Estimated by a model fitted to DFT

- AlB2 (10-11) [P6/mmm] on top of LaSn3 (110) [Pm-3m]: ML-r2SCAN+rVV10 work of separation 1.5 J/m²
- Na2Te (110) [Fm-3m] on top of Dy2O3 (110) [Ia-3]: ML-r2SCAN+rVV10 work of separation 0.7 J/m²
- Pm-3m K3AuO(110) on Fd-3m C(110): ML-r2SCAN+rVV10 work of separation 0.9 J/m²
- Pmmn Cu3Al(001) on Pnma LaBO3(101): ML-r2SCAN+rVV10 (remark: this method failed a lab check: work of separation) work of separation 0.8 J/m²
- NdTe (100) [Fm-3m] on top of NiSb (10-11) [P6_3/mmc]: ML-r2SCAN+rVV10 work of separation 1.8 J/m²
- Cu3Au (111) [Pm-3m] on top of TiTc (111) [Pm-3m]: ML-r2SCAN+rVV10 work of separation 3.6 J/m²
- R-3m Bi2Te2Se(0001) on R-3 MnTiO3(0001): ML-r2SCAN+rVV10 work of separation 0.4 J/m²
- Rb2PtCl6 (111) [Fm-3m] on top of PbF2 (111) [Fm-3m]: ML-r2SCAN+rVV10 work of separation 0.4 J/m²
- ZrMo2 (111) [Fd-3m] on top of CaZn2P2 (0001) [P-3m1]: ML-r2SCAN+rVV10 (remark: this method failed a lab check: work of separation) work of separation 3 J/m²
- ZnF2 (110)–Ti (0001) interface: ML-r2SCAN+rVV10 (remark: this method failed a lab check: a work of adhesion's change between two substrates) work of separation 2.3 J/m²
- SiC2N4 (111) [Pn-3m] on top of Sr3P2O8 (0001) [R-3m]: ML-r2SCAN+rVV10 work of separation 1.2 J/m²
- Bi4Se3 (0001) [R-3m] on top of CoGa3 (111) [P4_2/mnm]: ML-r2SCAN+rVV10 work of separation 0.9 J/m²